Approximate values from a learned model for materials that may not exist.

When Ag9Cr3Te4S8 (space group C2/m) is calculated with ML-DFT (r2SCAN), the ρλ is 56.9 ×10⁻¹⁶ Ω m².